These calculated values have been blurred a little, so none is exact

InGaZnO4 (space group P2/m), one Al atom in place of a host Ga atom paired with one H atom in an interstitial position at nearest-neighbour distance, an ordered alloy | approximate HSE06 | binding energy when E_F lies at the conduction band's bottom: -0.12 eV
diamond cubic Si (space group Fd-3m), C substituting for Si next to Au on the Si sublattice | approximate HSE06 | binding energy (positive if they attract) (between neutral defects): 0.63 eV
wurtzite AlN (space group P63mc), Sc on the Al sublattice and substitutional Si on the Al site on neighbouring sites | approximate HSE06 | neutral complex dissociation energy: 1.3 eV
beta-Ga2O3 (space group C2/m), one Ca atom in place of a host Ga atom directly beside one In atom in place of a host Ga atom | approximate HSE06 | binding energy of the +1 complex: 0.09 eV
o-HfO2 (space group Pca21), N occupying one O site directly beside one Si atom in place of a host Hf atom | approximate HSE06 | reaction energy gain for N_O(+1) + Si_Hf(0) → N_O–Si_Hf(+1): 1.12 eV
Hf0.5Zr0.5O2 in hafnia's polar orthorhombic form, with Hf and Zr in alternate (001) planes, one F atom in place of a host O atom as a nearest neighbour of Al occupying one Zr site | approximate HSE06 | binding energy (positive if they attract) (Al_Zr(-1) + F_O(0) → Al_Zr–F_O(-1)): 0.28 eV
monoclinic ZrO2, nearest-neighbor pair of Ta in place of one Zr atom and C substituting for O | approximate HSE06 | binding energy with pair and constituents neutral: 2.29 eV
cuprite Cu2O, N_O-N_O complex | approximate HSE06 | binding energy associated with N_O(0) + N_O(+1) → N_O–N_O(+1): 0.42 eV
rutile GeO2, vacancy left by a missing O atom and a vacancy left by a missing Ge atom on neighbouring sites | approximate HSE06 (remark: v_Ge–v_O can rearrange into a lower defect; v_Ge(-4) may not be converged; v_Ge can rearrange into a lower defect) | binding energy (positive if they attract) (v_Ge(-4) + v_O(+2) → v_Ge–v_O(-2)): 4.61 eV
zinc-blende InP, Sn substituting for In and one Sn atom in place of a host In atom on neighbouring sites | approximate HSE06 | neutral-state association energy: -0.72 eV
zinc-blende SiGe (space group F-43m), interstitial H and interstitial H on neighbouring sites, an ordered alloy | approximate HSE06 | charge-neutral pair binding energy: 2.64 eV
rhombohedral LaAlO3, nearest-neighbour pair of Si on the Al sublattice and a vacancy on the O sublattice | approximate HSE06 | binding energy (positive if they attract) (Si_Al(+1) + v_O(+2) → Si_Al–v_O(+3)): -0.03 eV